Cu2SiSe3 [Cc], Pm on Cu's site by ML-HSE06 (remark: further charges may be stable; 4f levels left out) => trap level E_t − E_v (+/0) 0.94 eV
Bi2Te3 [R-3m], Sn on Bi's site by ML-HSE06 (remark: further charges may be stable) => trap level E_t − E_v (+/0) 0.26 eV